{"formula": "Ir3TiPt2", "sg": "Fd-3m", "xc": "ML-DFT-r2SCAN", "estimated VBM–CBM gap [eV]": 0.00}
{"formula": "film of EuSi2 on BAs(110)", "xc": "ML-DFT-r2SCAN", "interfacial energy [J m⁻²]": 0.21}
{"formula": "Hg2GeTe4", "sg": "I-4", "xc": "ML-DFT-r2SCAN", "ε_elec from r2SCAN": 13.3}
{"formula": "DyNi2In", "sg": "Fm-3m", "xc": "ML-DFT-r2SCAN", "intrinsic resistivity at 300 K [μΩ-cm]": 20.2}
{"formula": "Sr2PbAl2O3", "sg": "R32", "case": "F_O defect", "xc": "ML-DFT-HSE06", "remark": "further charges may be stable", "(1+/0) donor level above the valence band [eV]": 1.10}
{"formula": "amorphous As45Sb8Se38S9", "xc": "ML-r2SCAN+D3", "remark": "a learned potential made the glass", "energy of formation (E_form) [eV per atom]": -0.02}
{"formula": "Fe9O11(OH)4Br", "sg": "R-3m", "xc": "ML-DFT-r2SCAN", "me* [m_e]": 6.3}
{"formula": "Al8Ga7GeTe8Se8", "sg": "C2/m", "xc": "an ML model of an optimally tuned hybrid with spin-orbit coupling", "estimated VBM–CBM gap [eV]": 1.66}
{"formula": "Bi2AlSbO8", "sg": "Cmmm", "xc": "ML-DFT-r2SCAN", "estimated VBM–CBM gap [eV]": 0.00}
{"formula": "amorphous Al45Fe42P13 oxide", "xc": "ML-r2SCAN with HSE06's shift", "remark": "a learned potential made the glass; this method failed a lab check", "estimated optical band gap (Tauc) [eV]": 4.26}
{"formula": "YRhSc", "sg": "P63/mmc", "case": "Y and Rh on each other's sites, charge: 0", "xc": "ML-DFT-r2SCAN", "total energy change on exchanging the positions of two nearby atoms [eV]": 2.62}
{"formula": "Sr3Si4H6C2N12", "sg": "Cc", "case": "(010) facet", "xc": "ML-DFT-r2SCAN", "IP [eV]": 4.45}
{"formula": "ScVSi", "sg": "Pnma", "xc": "ML-DFT-r2SCAN", "estimated VBM–CBM gap [eV]": 0.00}
{"formula": "BeSO4", "sg": "Pban", "xc": "ML-DFT-HSE06", "estimated VBM–CBM gap [eV]": 8.79}
{"formula": "amorphous (B2O3)0.258(TeO2)0.453(SnO2)0.289", "xc": "ML-r2SCAN+rVV10", "remark": "a learned potential made the glass", "formation energy relative to the pure elements [eV per atom]": -1.77}
{"formula": "InRhAs", "sg": "Pnma", "case": "Rh and In on each other's sites, charge: 0", "xc": "ML-DFT-r2SCAN", "total energy change on exchanging the positions of two nearby atoms [eV]": 2.31}
{"formula": "CdZn2BeO4", "sg": "P-3", "xc": "ML-DFT-r2SCAN", "static k value": 9.7}
{"formula": "amorphous Se90Ge10", "xc": "ML-r2SCAN+D3", "remark": "a learned potential made the glass", "estimated band gap Eg excluding band-tail states [eV]": 1.70}
{"formula": "ScSbO4", "sg": "P2/c", "case": "Cu_i defect", "xc": "an ML model of the study of a defect (r2SCAN, against HSE06's band edges)", "remark": "further charges may be stable", "energy of formation of the defect with the Fermi energy at the gap centre, in the growth limit that favours it [eV]": 1.70}
{"formula": "Ba6PN", "sg": "C2/m", "xc": "ML-r2SCAN+rVV10", "E_f [eV per atom]": -0.57}
{"formula": "CaCuSn4", "sg": "Cmcm", "case": "(010) facet", "xc": "ML-DFT-r2SCAN", "E_vac − EF [eV]": 4.19}
{"formula": "MgCdTe2", "sg": "P-421m", "case": "(001) surface", "xc": "ML-r2SCAN+rVV10", "IP [eV]": 5.85}
{"formula": "a-ZnO/Si interface", "xc": "ML-r2SCAN with hybrid band edges", "remark": "a learned potential made the glass; this method failed a lab check", "band offset CBM(ZnO) − CBM(Si) [eV]": -0.93}
{"formula": "amorphous Ga45Zn40Hf15 oxide", "xc": "ML-r2SCAN+rVV10", "remark": "a learned potential made the glass", "formation energy relative to the pure elements [eV per atom]": -2.17}
{"formula": "CoAl(110) on ZrN(110) (rock salt structure)", "xc": "ML-r2SCAN+rVV10", "remark": "this method failed a lab check", "interfacial work of separation [J m⁻²]": 3.16}
{"formula": "TiN(001) on CaZrO3(001) (orthorhombic perovskite structure)", "xc": "ML-r2SCAN+rVV10 with HSE06 band edges", "Schottky barrier Φn [eV]": 1.17}
{"formula": "amorphous Al57Hf22La21 oxide", "xc": "ML-r2SCAN+rVV10", "remark": "a learned potential made the glass", "density [g/cc]": 5.52}
{"formula": "SrPt2Sn2", "sg": "P21/m", "case": "(100) facet", "xc": "ML-DFT-r2SCAN", "E_vac − EF [eV]": 3.91}
{"formula": "C10H6N2O4", "sg": "P-1", "case": "Br_O defect", "xc": "ML-DD-RSH-CAM", "remark": "further charges may be stable", "(1+/0) donor level above the valence band [eV]": 1.06}
{"formula": "Zn2AlTaN4", "sg": "I-42m", "xc": "ML-r2SCAN+rVV10", "estimated VBM–CBM gap [eV]": 2.87}
{"formula": "Al12Cu4Sb8Se7O", "sg": "Pbcm", "xc": "ML-TASK", "estimated VBM–CBM gap [eV]": 1.42}
{"formula": "amorphous Te0.58Zr0.37Si0.05O0.8N0.8", "xc": "ML-DFT-r2SCAN", "remark": "a learned potential made the glass", "static k value": 22.7}